Estimates, from a fitted model

For each compound: ML-estimated formation enthalpy [eV/atom]; ML-estimated Young's modulus [gigapascals]
Tl3PO4 is -1.63, 24.1
Cu$_{0.01}$Bi$_{2}$S$_{2.88}$O$_{0.12}$ is -0.34, 48.9
N$_{7}$P$_{3}$Sc$_{2}$ is -1.19, 286
GeSnTe is -0.12, 44.2
Zr0.8Ti0.2Te3 is -0.82, 49.1
Gd$_{3}$Ir is -0.54, 57
Ni$_{2}$P$_{3}$SrTb is -1.09, 138
Al$_{2}$GaNi is -0.41, 154
SeSn$_{3}$ is -0.25, 48.5
La3BrO4 is -3.64, 100
AlCl3H12S6 is -0.50, 12.4
K2NaLaBr6 is -2.11, 19.0
AuBr$_{6}$Ce is -1.21, 18.5
GaSi$_{2}$ is 0.00, 111
CuLi$_{2}$S$_{2}$ is -0.98, 60
Sb$_{2}$Si$_{3}$Te$_{5}$ is -0.16, 38.5
Al$_{2}$Ba$_{3}$BeCaO$_{8}$ is -3.30, 139
SiIrO$_{3.2}$S$_{0.8}$ is -1.77, 171
I$_{4}$K$_{2}$Pt is -1.06, 14.7
As$_{2}$TbYb is -1.51, 103
Au$_{2}$Ir$_{3}$ is 0.21, 233
CRu is 0.11, 399
F$_{11}$O$_{5}$Y$_{7}$ is -4.32, 162
As$_{3}$Cu is -0.03, 85